Approximate values from a learned model (not first-principles results).

Zn₂₀Si₂₀AsN₃₉ [P1, #1]; ML-r²SCAN; estimated band gap: 2.59 eV
rhombohedral MoS₂(0001)/monoclinic Ga₂O₃(100) interface; ML-r2SCAN+rVV10 (remark: this method failed a lab check); separation work: 0.39 J m⁻²
Lu3Bi on amorphous HfO2; ML-r²SCAN (remark: a learned potential made the glass); work of separation W_sep without relaxation: 3.22 J m⁻²
Rb₅Er₃Tl₁₀Cd₃Br₁₂F₁₈ [P2₁, #4]; ML-HSE06, on the structure from r2SCAN+rVV10; high-frequency dielectric constant (HSE06): 3.19
In₀.₆₂₅Al₀.₃₇₅As₀.₉₃₇₅P₀.₀₆₂₅–Hg₀.₁₂₅Mg₀.₈₇₅S₀.₅₆₂₅Se₀.₄₃₇₅ heterointerface, coherently strained to (001)-oriented InP; ML-HSE06+SOC (remark: this method failed a lab check); conduction band discontinuity ΔEc (positive if higher in Hg₀.₁₂₅Mg₀.₈₇₅S₀.₅₆₂₅Se₀.₄₃₇₅): 0.24 eV
Ni(001) deposited on Nb-terminated Nb₂AlC(0001) (211 MAX type); ML-r2SCAN+rVV10 (remark: this method failed a lab check); ideal work of separation (W_sep): 5.55 J m⁻²
amorphous Sb₂₀Ge₄Te₇₆; ML-r2SCAN+rVV10 (remark: a learned potential made the glass); Young's modulus (Y): 20.8 GPa
LiRu₂Ga [I4/mmm, #139], (112) slab; ML-r²SCAN; E_vac − EF: 4.11 eV
HfB₁₂(111)/RuAl(111) interface; ML-r2SCAN+rVV10 (remark: this method failed a lab check); separation work: 5.58 J m⁻²
La₃Cu₂Sn [R3m, #160]; ML-r²SCAN; plasma frequency ωp: 2.27 eV
CdS [I4/mcm, #140], (111) slab, from the bulk band edges; ML-HSE06; ionization energy: 6.36 eV
La₂O₂Te [I4/mmm, #139], fluorine-for-tellurium substitution (F_Te); ML-r2SCAN with HSE06 band edges (remark: further charges may be stable); donor level (+1/0) above Ev: 2.37 eV